Approximate values: calculated results with some random noise added.

What does approximate r2SCAN+rVV10 give for the work of separation of Pnma Cr<sub>3</sub>C(001) on Pbcn W<sub>2</sub>C(111)? about 5.3 J/m².
Estimated work of separation for F-43m AlAs(100) on I4mm Pb<sub>2</sub>ZrTiO<sub>6</sub>(110) [perovskite (100)] (approximate r2SCAN+rVV10): 1.90 J/m².
Density functional theory with approximate r2SCAN+rVV10 puts the work of separation for P6/mmm YSi<sub>2</sub>(10-11) on Pnma SrCO<sub>3</sub>(101) (remark: this method failed a lab check: work of separation) at about 0.67 J/m².
We consider P2<sub>1</sub>/c MoO<sub>2</sub>(10-1) on P4<sub>2</sub>/mnm MgH<sub>2</sub>(100) (remark: this method failed a lab check: work of separation), for which the approximate r2SCAN+rVV10 work of separation is 2.2 J/m².
For P-62m TaN(10-10) on P4/mbm Hf<sub>3</sub>Ge<sub>2</sub>(100), the work of separation at the approximate r2SCAN+rVV10 level of theory is about 4.00 J/m².
With approximate r2SCAN+rVV10, the work of separation for Fd-3m HfW<sub>2</sub>(110) on I-43d Bi<sub>4</sub>Si<sub>3</sub>O<sub>12</sub>(110) (remark: this method failed a lab check: work of separation) is about 3.1 J/m².
We consider Sb(0001) on a tetragonal zirconia-structured ZrO<sub>2</sub>(001) substrate (remark: this method failed a lab check: a work of adhesion's change between two substrates), for which the approximate r2SCAN+rVV10 work of separation is about 0.44 J/m².
At the approximate r2SCAN+rVV10 level, the work of separation for P4<sub>2</sub>/mnm RuO<sub>2</sub>(101) on P4<sub>2</sub>/mnm FeF<sub>2</sub>(101) (remark: this method failed a lab check: work of separation) is 2.53 J/m².
